Machine-learning estimates, not calculations

Within ML-r2SCAN+rVV10, cubic Al (110) grown on monoclinic Sr2Ru3O10 (10-1) is found to have a work per unit area to separate the interface into two free surfaces of 4.3 J m-2.
Within ML-r2SCAN+rVV10, hexagonal Zr (10-11) grown on hexagonal Tm (10-10) is found to have a work per unit area to separate the interface into two free surfaces of 2.8 J m-2.
P63/mmc Tl(10-10) on P4/mmm TiAl(110) was studied in ML-r2SCAN+rVV10, where its work per unit area to separate the interface into two free surfaces equals 1.6 J m-2.
trigonal Ag2F (01-11) grown on cubic Mg2Ge (110) was studied in ML-r2SCAN+rVV10 (remark: this method failed a lab check: work of separation), where its work per unit area to separate the interface into two free surfaces equals 2.4 J m-2.
F-43m CdS(100) on Pnma LaYO3(100) was studied in ML-r2SCAN+rVV10, where its work per unit area to separate the interface into two free surfaces equals 0.9 J m-2.
Within ML-r2SCAN+rVV10, orthorhombic Zr2Se (110) grown on hexagonal Ti3Se4 (10-10) is found to have a work per unit area to separate the interface into two free surfaces of 2.2 J m-2.
Within ML-r2SCAN+rVV10, tetragonal Nb4O5 (201) grown on cubic Ba3SnO (111) is found to have a work per unit area to separate the interface into two free surfaces of 1.7 J m-2.
orthorhombic Ir2Si (010) grown on cubic HfB12 (110) was studied in ML-r2SCAN+rVV10, where its work per unit area to separate the interface into two free surfaces equals 4.8 J m-2.
tetragonal Ba2ZnN2 (110) grown on cubic BaF2 (110) was studied in ML-r2SCAN+rVV10, where its work per unit area to separate the interface into two free surfaces equals 0.5 J m-2.
Cmcm TaB(010) on C2/m MgV2O6(001) was studied in ML-r2SCAN+rVV10 (remark: this method failed a lab check: work of separation), where its work per unit area to separate the interface into two free surfaces equals 3.1 J m-2.
Within ML-r2SCAN+rVV10, Fm-3m Al(100) on P63/mmc Ti(0001) is found to have a work per unit area to separate the interface into two free surfaces of 3.8 J m-2.
TiSi2 (010) (Cmcm) grown on hexagonal Hf (10-10) was studied in ML-r2SCAN+rVV10, where its work per unit area to separate the interface into two free surfaces equals 4.4 J m-2.
Within ML-r2SCAN+rVV10, Li(110) on TiSi-ended Ti5Si3(0001) (Mn5Si3 structure) (remark: this method has passed no lab check, and failed one on pairs that react) is found to have a reversible work per unit area to separate the interface into two free surfaces of 1.8 J m-2.
cubic ErMg (110) grown on cubic Si (100) was studied in ML-r2SCAN+rVV10 (remark: this method failed a lab check: work of separation), where its work per unit area to separate the interface into two free surfaces equals 2.7 J m-2.
Within ML-r2SCAN+rVV10, Pmmn Cu3Al(100) on R-3m LiPb(01-12) is found to have a work per unit area to separate the interface into two free surfaces of 1.6 J m-2.
tetragonal Cr5B3 (001) grown on cubic PtAl (100) was studied in ML-r2SCAN+rVV10, where its work per unit area to separate the interface into two free surfaces equals 4.2 J m-2.